Estimates, from a fitted model

Thanks — so Sr₃FeSb₂O₉ has an ML-estimated C11 of 203 GPa, right?